Machine-learning estimates, not calculations

{"formula": "Au(111) on Mg-ended KMgF3(001) (cubic perovskite structure)", "xc": "ML-r2SCAN+rVV10", "remark": "this method failed a lab check: a work of adhesion's change between two substrates", "W_sep [J/m^2]": 0.5}
{"formula": "Pm-3m ScAl3(100) on F-43m ZnSe(110)", "xc": "ML-r2SCAN+rVV10", "remark": "this method failed a lab check: work of separation", "W_sep [J/m^2]": 1.1}
{"formula": "Pt(111) on top of Al-terminated 211 MAX-type Ta2AlC(0001)", "xc": "ML-r2SCAN+rVV10", "remark": "this method has passed no lab check, and failed one on pairs that react", "W_sep [J/m^2]": 5.1}
{"formula": "AlInP2(112) (P-4m2) [zincblende (110)]/SnO2(100) (P42/mnm)", "xc": "ML-r2SCAN+rVV10", "W_sep [J/m^2]": 1.3}
{"formula": "P63/mmc Ti2GaN(0001) on Pbcm PbO(100)", "xc": "ML-r2SCAN+rVV10", "remark": "this method failed a lab check: work of separation", "W_sep [J/m^2]": 1}
{"formula": "SrGd2O4(001) (Pnma)/LiZnP(110) (F-43m)", "xc": "ML-r2SCAN+rVV10", "W_sep [J/m^2]": 0.7}
{"formula": "MnIr(112) (P4/mmm)/NbIr3(110) (Pm-3m)", "xc": "ML-r2SCAN+rVV10", "W_sep [J/m^2]": 6.2}
{"formula": "TmMg(100) (Pm-3m)/TaB(111) (Cmcm)", "xc": "ML-r2SCAN+rVV10", "W_sep [J/m^2]": 3.4}
{"formula": "NbSi2(10-10) (P6222)/GaSe(0001) (P-6m2)", "xc": "ML-r2SCAN+rVV10", "remark": "this method failed a lab check: work of separation", "W_sep [J/m^2]": 0.7}
{"formula": "TaP(101) (I41md)/In(101) (I4/mmm)", "xc": "ML-r2SCAN+rVV10", "W_sep [J/m^2]": 1.9}
{"formula": "TiAl3(112) (I4/mmm)/SrO(100) (Fm-3m)", "xc": "ML-r2SCAN+rVV10", "remark": "this method failed a lab check: work of separation", "W_sep [J/m^2]": 1.1}
{"formula": "CaTi2O4(001) (Cmcm)/MoSe2(0001) (P63/mmc)", "xc": "ML-r2SCAN+rVV10", "remark": "this method failed a lab check: work of separation", "W_sep [J/m^2]": 1.2}
{"formula": "IrSi(011) (Pnma)/BaAl2Te4(100) (P4/nbm)", "xc": "ML-r2SCAN+rVV10", "remark": "this method failed a lab check: work of separation", "W_sep [J/m^2]": 0.5}
{"formula": "Rh(111) on Si-ended RuSi(111) (caesium chloride structure)", "xc": "ML-r2SCAN+rVV10", "remark": "this method has passed no lab check, and failed one on pairs that react", "W_sep [J/m^2]": 4.6}
{"formula": "HoRh(110) (Pm-3m)/Mo(100) (Im-3m)", "xc": "ML-r2SCAN+rVV10", "W_sep [J/m^2]": 3.6}
{"formula": "AgMg(110) on top of B-terminated rhenium diboride-type ReB2(0001)", "xc": "ML-r2SCAN+rVV10", "remark": "this method has passed no lab check, and failed one on pairs that react", "W_sep [J/m^2]": 1.8}